Values estimated by a neural network for known or invented materials:

ML-DFT-r2SCAN gives Sr3Te4O11 in P-1 a mass-specific isochoric heat capacity at 298 K of 0.38 kJ/(kg K).
ML-DFT-r2SCAN predicts that tetragonal V4Cr5Ga in P4/mmm, No. 123 has an Im ε_inter at ħω = 0.75 eV of 30.
ML-r2SCAN+rVV10 shifted to the HSE06 gap gives trigonal La2GeF2 in P-3m1, No. 164 a photon energy at which the direct absorption coefficient reaches 1 μm⁻¹ of 1.0 eV.
ML-DFT-HSE06 predicts that orthorhombic Ge2SiSe6 in Ibam, No. 72 has a net spin moment of 0.00 Bohr magnetons per atom.